Estimates for ideal, clean interfaces

Within ML-r2SCAN+rVV10, MnAl(001) deposited on PtS(110) (remark: this method failed a lab check: work of separation) is found to have a W_sep of 3.07 J/m^2.

Within ML-r2SCAN+rVV10, Pm-3m Ti3AlN(100) on Pnma NiSi(001) is found to have a W_sep of 3.39 J/m^2.

Within ML-r2SCAN+rVV10, Cmcm CaAg(010) on Fm-3m Co2MnSi(211) is found to have a W_sep of 2.49 J/m^2.

Pd(100) deposited on Au(100) was studied in ML-r2SCAN+rVV10, where its W_sep equals 3.23 J/m^2.